Neural-network predictions for possibly hypothetical materials (not first-principles results)

ML-r²SCAN predicts that Y₄Ga₃Cu₃Pd₂ (R3m, #160) has a plasma frequency of 3.26 eV.
ML-r²SCAN predicts that Li₃Pd₅Pt₃Rh₃ (P4/mmm, #123) has a plasma frequency of 5.22 eV.
ML-r²SCAN predicts that PdPt₂Au (P4/nmm, #129) has a plasma frequency of 6.15 eV.
ML-r²SCAN predicts that BaSc₄As₂ (Cmmm, #65) has a plasma frequency of 2.15 eV.
ML-r²SCAN predicts that LuRh₄Ni₄ (P4₂/nmc, #137) has a plasma frequency of 4.18 eV.
ML-r²SCAN gives BaRh₂BiSb (P2₁/m, #11) a plasma frequency of 3.46 eV.
ML-r²SCAN gives HfBe2B10 (Cmce) a plasma frequency of 3.66 eV.
ML-r²SCAN predicts that Y2MnGa10 (I4/mmm) has a plasma frequency of 3.71 eV.
ML-r²SCAN predicts that PdAuZnAl (F4̄3m, #216) has a plasma frequency of 8.77 eV.
ML-r²SCAN predicts that Y₂Mn₂Cu₃Pd₅ (R3̄, #148) has a plasma frequency of 3.18 eV.
ML-r²SCAN predicts that Mo2Rh3Li (P4/mmm) has a plasma frequency of 6.42 eV.
ML-r²SCAN predicts that HfTiMn₂PS (P2/m, #10) has a plasma frequency of 2.26 eV.
ML-r²SCAN gives CrNb₁₂O₈ (P4/mmm, #123) a plasma frequency of 3.43 eV.
ML-r²SCAN gives Y3Ti15In3Ag4 (Amm2) a plasma frequency of 1.52 eV.
ML-r²SCAN gives Er8IrZn2 (C2/m) a plasma frequency of 1.98 eV.
ML-r²SCAN gives Ca14Pd21Pt15 (Pmmn) a plasma frequency of 2.76 eV.
ML-r²SCAN gives Pt₅ThSb (P4/mmm, #123) a plasma frequency of 3.05 eV.
ML-r²SCAN gives FeIrAl2 (Fm-3m) a plasma frequency of 4.13 eV.
ML-r2SCAN+rVV10 predicts that CaY2ScBi4 (P2/m) has a plasma frequency of 2.95 eV.
ML-r²SCAN gives BaRhIn (P4/nmm, #129) a plasma frequency of 1.74 eV.
ML-r²SCAN gives FePdP₆ (C2/m, #12) a plasma frequency of 0.75 eV.
ML-r²SCAN predicts that Ti3NiIr2Ga2Al (Amm2) has a plasma frequency of 1.42 eV.
ML-r²SCAN predicts that Ca₄RhZn (C2/c, #15) has a plasma frequency of 2.82 eV.
ML-r²SCAN predicts that Co₃Ir (R3̄m, #166) has a plasma frequency of 6.55 eV.